Rough figures, taken from calculations and perturbed at random

The Ge_Si-Cu_i complex in α-quartz SiO2 was studied in approximate HSE06 (remark: the host may rearrange around Ge_Si–Cu_i(-1)), where its +1/-1 charge-state transition energy above the VBM equals 4.81 eV.